- IrRhHfO6 [P42nm, tetragonal]: ML-r²SCAN+U (ρλ)_max (worst transport axis) 210 ×10⁻¹⁶ Ω m²
- Si9H6O4Ni [R-3m, rhombohedral]: ML-r²SCAN+rVV10 pressure derivative of the band gap -125 meV/GPa
- Ta2Bi2O [P2/m, monoclinic]: ML-r²SCAN+rVV10 reflectance at the dip minimum 44.8 %
- Y2Au6Ag [P-3m1, trigonal]: ML-DFT-r2SCAN Fermi velocity v_F (rms) 6.63 ×10⁵ m/s
- SrMnV2O8 [C2/m, monoclinic]: ML-r²SCAN+U shifted to the HSE06 gap Abbe value 15.4
- Y4Sc8Al2Sn4Bi3 [Ima2, orthorhombic]: ML-DFT-r2SCAN interconnect figure of merit ρλ 44.1 ×10⁻¹⁶ Ω m²
- Tb4Co3O8 [I4/mmm, tetragonal]: ML-r²SCAN+U 66 component of the elastic stiffness tensor in Voigt notation 122.4 GPa
- Rb2Li2Bi6Te4Se7 [C2/c, monoclinic]: ML-r²SCAN + SOC r²SCAN energy gap with spin-orbit interaction 0.42 eV
- CsMnP [P4/nmm, tetragonal]: ML-r²SCAN+rVV10 net magnetization 0.000 Bohr magnetons per atom
- Ge8Ir15Sn4 [C2/m]: ML-DFT-r2SCAN DOS at the Fermi level 0.332 per eV per atom
- SrIr2CuB [P4/mmm, tetragonal]: ML-DFT-r2SCAN mass per unit volume 11.5 g cm⁻³
- Sr9HfTh2Mn6O27 [P-1, triclinic]: ML-r²SCAN+U predicted hydrostatic deformation potential of the gap (dE_g/dlnV) -4.16 eV